Properties predicted by machine learning for possibly hypothetical materials (not calculations)

ML-r2SCAN+rVV10 with HSE06 band edges gives CrO2(100)/SrMnO3(100) (remark: this method failed a lab check) an n-type Schottky barrier height of 0.6 eV. ML-r2SCAN+rVV10 with HSE06 band edges predicts that NbSe2(0001)/Sr2In2O5(100) (remark: this method failed a lab check) has an n-type Schottky barrier height of 1.4 eV. ML-r2SCAN+rVV10 with HSE06 band edges gives monoclinic MoO2(010)/LiH(100) (remark: this method failed a lab check) an n-type Schottky barrier height of 3.5 eV. ML-r2SCAN+rVV10 with HSE06 band edges predicts that FeRh(110)/CdZnTe2(100) [zincblende (110)] (remark: this method failed a lab check) has an n-type Schottky barrier height of 0.4 eV. ML-r2SCAN+rVV10 with HSE06 band edges gives Co2MnGe(100)/PbSe(111) (remark: this method failed a lab check) an n-type Schottky barrier height of -0.4 eV. ML-r2SCAN+rVV10 with HSE06 band edges gives NbP(001)/Cr2O3(10-11) (remark: this method failed a lab check) an n-type Schottky barrier height of 1.7 eV. ML-r2SCAN+rVV10 with HSE06 band edges gives P213 CoSi(111) on P2/c ScTaO4(110) (remark: this method failed a lab check) an n-type Schottky barrier height of 1.7 eV. ML-r2SCAN+rVV10 with HSE06 band edges gives Ti3Al(0001)/WS2(0001) (remark: this method failed a lab check) an n-type Schottky barrier height of 0.7 eV. ML-r2SCAN+rVV10 with HSE06 band edges predicts that P63/mmc Ti2AlC(0001) on Pnma LaYO3(100) (remark: this method failed a lab check) has an n-type Schottky barrier height of 1.5 eV. ML-r2SCAN+rVV10 with HSE06 band edges gives P4/mmm FePt(100) on Ima2 Ba2In2O5(100) (remark: this method failed a lab check) an n-type Schottky barrier height of 0.7 eV. ML-r2SCAN+rVV10 with HSE06 band edges predicts that LaTe(100)/Mg2GeO4(110) (remark: this method failed a lab check) has an n-type Schottky barrier height of 1.0 eV. ML-r2SCAN+rVV10 with HSE06 band edges predicts that Ta5B6(111)/HfSe3(001) (remark: this method failed a lab check) has an n-type Schottky barrier height of 0.1 eV. ML-r2SCAN+rVV10 with HSE06 band edges predicts that TiAl3(001)/ZrSiO4(110) (remark: this method failed a lab check) has an n-type Schottky barrier height of 1.4 eV. ML-r2SCAN+rVV10 with HSE06 band edges gives TiN(100)/BAs(111)A, fit 3 (remark: this method failed a lab check) an n-type Schottky barrier height of 1.5 eV. ML-r2SCAN+rVV10 with HSE06 band edges gives Pb(100)/AgScSe2(10-14) (remark: this method failed a lab check) an n-type Schottky barrier height of 0.6 eV. ML-r2SCAN+rVV10 with HSE06 band edges gives Tl(10-11)/PbTe(100) (remark: this method failed a lab check) an n-type Schottky barrier height of -0.4 eV.